Estimates for ideal, clean interfaces

cubic Ca3PN(100)/SiO2(001) [I-42d] interface
functional: estimated r2SCAN+rVV10
work per unit area to separate the interface into two free surfaces: 3.2 J m⁻²

cubic Pt(110)/cubic Y2C3(110) interface
functional: estimated r2SCAN+rVV10
work per unit area to separate the interface into two free surfaces: 4.6 J m⁻²